Machine-learning estimates, not calculations

| Crystal | Space group | Case | Functional | Result |
|---|---|---|---|---|
| 4H-SiC | P63mc | Mg on Si's site next to interstitial F | surrogate HSE | binding energy E<sub>b</sub> (Fermi level at the valence band maximum, isolated defects minus complex) 1.54 eV |
| monoclinic hafnium oxide | - | complex formed by Li at an interstitial site and Li at an interstitial site | ML-predicted HSE | binding energy E<sub>b</sub> (Li<sub>i</sub>′ + Li<sub>i</sub><sup>•</sup> → (Li<sub>i</sub>-Li<sub>i</sub>)<sup>×</sup>, isolated defects minus complex) 0.75 eV |